Estimated by a model fitted to DFT

Formula, System, Method, Result
4H-SiC, Na_Si-Sc_Si pair, estimated HSE06, equilibrium binding energy at mid-gap -0.31 eV
monoclinic HfO2, Cr interstitial with La on the Hf sublattice as its nearest neighbour, ML-HSE06, binding energy (positive if they attract) (La_Hf(-1) + Cr_i(+2) → La_Hf–Cr_i(+1)) 0.81 eV
α-Al2O3, Ta on Al's site next to Ta on Al's site, ML-estimated HSE06, binding energy at E_F = the valence band's top -1.59 eV
cubic BN, complex of one H atom in an interstitial position and interstitial Co at nearest-neighbour separation, ML-HSE06, pair binding energy (Co_i(+2) + H_i(+1) → Co_i–H_i(+3)) -1.13 eV